88.3ZrO2-6.7La2O3-5Ta2O5 glass (mol%) by ML-r2SCAN+rVV10 (remark: a learned potential made the glass) -> tensile modulus 127 GPa
Ge25Ca7S32Te36 glass by ML-r2SCAN+rVV10 (remark: a learned potential made the glass) -> tensile modulus 21.4 GPa
amorphous As20Mo22Se26Te32 by ML-r2SCAN+rVV10 (remark: a learned potential made the glass) -> tensile modulus 29.8 GPa
63.5TiO2-17.6Y2O3-18.8MgO glass (mol%) by ML-r2SCAN+rVV10 (remark: a learned potential made the glass) -> tensile modulus 121 GPa